These calculated values have been blurred a little, so none is exact

[approximate r²SCAN] wurtzite beryllium monoxide (P63mc), diffusion of interstitial silicon, 4+ charge state (remark: In r2SCAN another form that isn't compact lies up to 0.5 eV below the one that the barrier counts from): E_mig within the (0 0 1) plane = 2.18 eV
[approximate r²SCAN] ZrN (Fm-3m), Mo migration by the vacancy mechanism, rock-salt, on Zr's site, paired with a vacancy of Zr (remark: The lowest form has the vacancy as far from the guest as the definition allows, so they may repel, and be kept together only by the definition): E_m (3D) = 4.48 eV